# A fitted model's guesses for known or invented materials (not simulated directly)

an ML model of a learned potential gives non-crystalline Te-Si-Ge-Ga (14 at.% Si, 13 at.% Ge and 5 at.% Ga, balance Te) a ρ of 4.9 g/cm3.
an ML model of a learned potential predicts that amorphous Al48Si39Sr13 oxide has a ρ of 2.8 g/cm3.
an ML model of a learned potential predicts that non-crystalline Si-Ta-Ti-O (cation ratio Si:Ta:Ti = 40:39:21) has a ρ of 4.4 g/cm3.
an ML model of a learned potential predicts that non-crystalline Si23.7Y11.8Al3.9O39.3N21.2 has a ρ of 3.6 g/cm3.
an ML model of a learned potential gives non-crystalline S-As (27 at.% As, balance S) a ρ of 2.6 g/cm3.
an ML model of a learned potential gives non-crystalline Te-Sb-Se (16 at.% Sb and 7 at.% Se, balance Te) a ρ of 5.9 g/cm3.
an ML model of a learned potential gives amorphous Si94Ta6 oxynitride with 15% N a ρ of 2.7 g/cm3.
an ML model of a learned potential gives non-crystalline Te-Sb-Si (29 at.% Sb and 29 at.% Si, balance Te) a ρ of 5.0 g/cm3.
an ML model of a learned potential gives non-crystalline Ga-Se-As (38 at.% Se and 15 at.% As, balance Ga) a ρ of 4.6 g/cm3.
an ML model of a learned potential predicts that non-crystalline Al-Ta-Si-O (cation ratio Al:Ta:Si = 52:38:10) has a ρ of 4.8 g/cm3.
an ML model of a learned potential gives non-crystalline Ge-As-Se-S (29 at.% As, 21 at.% Se and 18 at.% S, balance Ge) a ρ of 4.2 g/cm3.
an ML model of a learned potential gives amorphous Sc59Si21Mg20 oxide a ρ of 3.4 g/cm3.
an ML model of a learned potential gives amorphous As57Y23Sr20 oxide a ρ of 4.3 g/cm3.
an ML model of a learned potential predicts that amorphous Sb32Si11Se57 has a ρ of 4.6 g/cm3.
an ML model of a learned potential predicts that non-crystalline Sc22.1Ge16O55N6.8 has a ρ of 3.9 g/cm3.
an ML model of a learned potential gives amorphous Ga92Ca8 oxynitride with 13% N a ρ of 4.2 g/cm3.
an ML model of a learned potential gives amorphous Al69In31 oxynitride with 5% N a ρ of 3.7 g/cm3.
an ML model of a learned potential gives non-crystalline Si20.8La18.4O43.7N17 a ρ of 4.7 g/cm3.
an ML model of a learned potential predicts that non-crystalline Al-Sr-La-O (cation ratio Al:Sr:La = 44:30:26) has a ρ of 4.4 g/cm3.
an ML model of a learned potential predicts that non-crystalline Se-Ge-Si (19 at.% Ge and 13 at.% Si, balance Se) has a ρ of 3.5 g/cm3.
an ML model of a learned potential predicts that non-crystalline Si-Y-Ta-Ti-O (cation ratio Si:Y:Ta:Ti = 67:21:6:6) has a ρ of 3.2 g/cm3.
an ML model of a learned potential predicts that amorphous Si47Y46Ta7 oxynitride with 30% N has a ρ of 4.5 g/cm3.
an ML model of a learned potential predicts that non-crystalline Ti-Sr-Si-O (cation ratio Ti:Sr:Si = 38:35:27) has a ρ of 3.8 g/cm3.
an ML model of a learned potential gives amorphous As37In9Se18S36 a ρ of 3.8 g/cm3.